Surrogate-model predictions

We ran ML-estimated r2SCAN+rVV10 on P63/m Nb3S4(11-20) on Pm-3n V3Ge(111) and found that its W_sep is 2.53 J/m^2. When a Rb₂PtCl₆(100)/K₂PtCl₆(100) stack is calculated with ML-estimated r2SCAN+rVV10, the W_sep is 0.22 J/m^2. When I41/amd Mo2N(001) on F-43m GaAs(110) is calculated with ML-estimated r2SCAN+rVV10 (remark: this method failed a lab check: work of separation), the W_sep is 1.79 J/m^2. We ran ML-estimated r2SCAN+rVV10 on Pm-3m BaNbO3(100) on C2/m Al2O3(100) (remark: this method failed a lab check: work of separation) and found that its W_sep is 1.89 J/m^2. We ran ML-estimated r2SCAN+rVV10 on R-3m BaGeF6(10-10) on I-42m Zr3GeO8(001) and found that its W_sep is 0.56 J/m^2. We ran ML-estimated r2SCAN+rVV10 on Na(110) on PdCoO2(01−12) (delafossite structure) (remark: this method has passed no lab check, and failed one on pairs that react) and found that its W_sep is 1.45 J/m^2. When Pm-3m ZrIr3(110) on F-43m GaP(100) is calculated with ML-estimated r2SCAN+rVV10 (remark: this method failed a lab check: work of separation), the W_sep is 3.87 J/m^2. When a Zr₃Si(100)/hexagonal GaN(11-20) stack is calculated with ML-estimated r2SCAN+rVV10 (remark: this method failed a lab check: work of separation), the W_sep is 3.27 J/m^2. We ran ML-estimated r2SCAN+rVV10 on a Re(0001)/RuB₂(100) stack and found that its W_sep is 4.94 J/m^2. When a ThN(100)/CuGaS₂(101) stack is calculated with ML-estimated r2SCAN+rVV10 (remark: this method failed a lab check: work of separation), the W_sep is 1.92 J/m^2. When a Ti₅Te₄(110)/cubic La(111) stack is calculated with ML-estimated r2SCAN+rVV10, the W_sep is 1.59 J/m^2. When Pnma Nb2C(100) on Pbcn AlTaO4(010) is calculated with ML-estimated r2SCAN+rVV10 (remark: this method failed a lab check: work of separation), the W_sep is 2.41 J/m^2. We ran ML-estimated r2SCAN+rVV10 on a RuAl(100)/MoSe₂(0001) stack (remark: this method failed a lab check: work of separation) and found that its W_sep is 2.02 J/m^2. When Pm-3m RbGeI3(100) on I4/mmm Ba3In2O6(001) is calculated with ML-estimated r2SCAN+rVV10, the W_sep is 0.56 J/m^2. We ran ML-estimated r2SCAN+rVV10 on a Nb₃S₄(10-10)/ScAlN₂(110) [wurtzite (10-10)] stack (remark: this method failed a lab check: work of separation) and found that its W_sep is 1.99 J/m^2. We ran ML-estimated r2SCAN+rVV10 on a Ti₂AlC(0001)/MgI₂(0001) stack (remark: this method failed a lab check: work of separation) and found that its W_sep is 0.52 J/m^2. We ran ML-estimated r2SCAN+rVV10 on a PtSi(011)/HoTl(110) stack and found that its W_sep is 2.48 J/m^2. We ran ML-estimated r2SCAN+rVV10 on a ZrCoBi(110)/TlBr(110) stack and found that its W_sep is 1.14 J/m^2. We ran ML-estimated r2SCAN+rVV10 on a CoGa(111)/Ba₂HfS₄(001) stack (remark: this method failed a lab check: work of separation) and found that its W_sep is 1.31 J/m^2. We ran ML-estimated r2SCAN+rVV10 on the interface between Fe(110) and C-ended antiperovskite-type Ti₃AlC(111) (remark: this method has passed no lab check, and failed one on pairs that react) and found that its W_sep is 4.77 J/m^2. When a Ti₅Si₃(0001)/Os(0001) stack is calculated with ML-estimated r2SCAN+rVV10, the W_sep is 5.24 J/m^2. When Fm-3m TaN(100) on P63/mmc Tc(10-10) is calculated with ML-estimated r2SCAN+rVV10, the W_sep is 3.69 J/m^2. When I41/amd BaCu2O2(001) on Pnnm OsP2(101) is calculated with ML-estimated r2SCAN+rVV10, the W_sep is 1.39 J/m^2. When a BP(110)/SrTa₂O₆(100) stack is calculated with ML-estimated r2SCAN+rVV10, the W_sep is 1.21 J/m^2. When Fe(110) on Na2O(111) (antifluorite structure) is calculated with ML-estimated r2SCAN+rVV10 (remark: this method failed a lab check: a work of adhesion's change between two substrates), the W_sep is 0.58 J/m^2. We ran ML-estimated r2SCAN+rVV10 on a TaNi₂(110)/Mg₄Nb₂O₉(0001) stack (remark: this method failed a lab check: work of separation) and found that its W_sep is 1.13 J/m^2. We ran ML-estimated r2SCAN+rVV10 on a Ti₅Si₃(0001)/RbNdSe₂(0001) stack (remark: this method failed a lab check: work of separation) and found that its W_sep is 0.52 J/m^2. When a FePt(101)/TaN(10-11) [P-6m2] stack is calculated with ML-estimated r2SCAN+rVV10, the W_sep is 4.15 J/m^2. We ran ML-estimated r2SCAN+rVV10 on I4/mmm Bi2O2Se(112) on Pnma SrIn2O4(100) and found that its W_sep is 1.6 J/m^2. When a Pb(100)/Rh(100) stack is calculated with ML-estimated r2SCAN+rVV10, the W_sep is 2.87 J/m^2. We ran ML-estimated r2SCAN+rVV10 on a Tm(10-11)/IrSi(010) stack and found that its W_sep is 4.09 J/m^2. When a HfMo₂(111)/K₂Pt(111) stack is calculated with ML-estimated r2SCAN+rVV10 (remark: this method failed a lab check: work of separation), the W_sep is 2.17 J/m^2.